Estimates for ideal, clean interfaces

Q: What does ML-estimated r2SCAN+rVV10 give for Pnnm CrB4(100) on Pm-3m TiIr3(100)?
A: The work of separation is 6.14 J/m².